SrCa₄Pd₅ (space group P4/mmm, tetragonal)
functional: ML-r2SCAN
elastic constant C44: 23.8 GPa